Surrogate-model predictions

## Tl (0001) in contact with Ta2C (0001)
ML-estimated r²SCAN+rVV10 results
remark: this method has passed no lab check, and failed one on pairs that react
work of separation W_sep: 2.28 J/m2

## P-3m1 BaMg2Sb2(0001) on P-1 In4Sn3O12(001)
ML-estimated r²SCAN+rVV10 results
work of separation W_sep: 2.21 J/m2

## β-Mg2Si (110) with a cubic Si (110) overlayer
ML-estimated r²SCAN+rVV10 results
work of separation W_sep: 1.98 J/m2

## Ta(110) on VSi2(11−21) (C40 structure)
ML-estimated r²SCAN+rVV10 results
remark: this method has passed no lab check, and failed one on pairs that react
work of separation W_sep: 4.31 J/m2

## CrB-type NiB (010) with an orthorhombic Pd2B (101) overlayer
ML-estimated r²SCAN+rVV10 results
work of separation W_sep: 3.06 J/m2

## orthorhombic CaBr2 (100) with a tetragonal Bi2O2Se (112) overlayer
ML-estimated r²SCAN+rVV10 results
work of separation W_sep: 0.22 J/m2

## perovskite Ti3AlN (100) with a hexagonal Y5Ge3 (10-10) overlayer
ML-estimated r²SCAN+rVV10 results
work of separation W_sep: 2.44 J/m2

## cubic GeTe (111) with an orthorhombic Ni2Si (101) overlayer
ML-estimated r²SCAN+rVV10 results
remark: this method failed a lab check: work of separation
work of separation W_sep: 1.64 J/m2

## trigonal ZrS2 (0001) with a CsCl-type PrMg (110) overlayer
ML-estimated r²SCAN+rVV10 results
remark: this method failed a lab check: work of separation
work of separation W_sep: 1.74 J/m2

## cubic antiperovskite K3OI (110) with a cubic PbSe (100) overlayer
ML-estimated r²SCAN+rVV10 results
work of separation W_sep: 0.4 J/m2

## rhombohedral RbLuS2 (10-14) with a tetragonal FeNi (100) overlayer
ML-estimated r²SCAN+rVV10 results
remark: this method failed a lab check: work of separation
work of separation W_sep: 1.21 J/m2

## tetragonal BaO2 (001) with a cubic HfW2 (111) overlayer
ML-estimated r²SCAN+rVV10 results
remark: this method failed a lab check: work of separation
work of separation W_sep: 5.32 J/m2